Surrogate-model predictions

Within estimated r²SCAN+rVV10, a ZrS(001) (P4/nmm)/NbSe3(001) (P2_1/m) stack is found to have an interfacial work of separation of 0.57 J/m2.
Within estimated r²SCAN+rVV10, a Ta2N(0001) (P-31m)/CaAl4O7(100) (C2/c) stack (remark: this method failed a lab check: work of separation) is found to have an interfacial work of separation of 2.19 J/m2.
Within estimated r²SCAN+rVV10, a Li2ZrF6(10-10) (P-31m)/LiCoO2(0001) (R-3m) stack is found to have an interfacial work of separation of 0.76 J/m2.
Within estimated r²SCAN+rVV10, a CdTe(110) (F-43m)/Ag2O3(110) (Fdd2) stack is found to have an interfacial work of separation of 2.12 J/m2.
R-3m RbLuSe2(11-20) on R-3m KErS2(0001) was studied in estimated r²SCAN+rVV10, where its interfacial work of separation equals 0.41 J/m2.
I4/mmm SrGa4(101) on P63/mmc WS2(0001) was studied in estimated r²SCAN+rVV10 (remark: this method failed a lab check: work of separation), where its interfacial work of separation equals 0.76 J/m2.
Im-3m W(100) on P63mc BeO(10-10) was studied in estimated r²SCAN+rVV10 (remark: this method failed a lab check: work of separation), where its interfacial work of separation equals 1.51 J/m2.
Within estimated r²SCAN+rVV10, a PdGa(100) (P2_13)/Hf5Te4(100) (I4/m) stack is found to have an interfacial work of separation of 0.98 J/m2.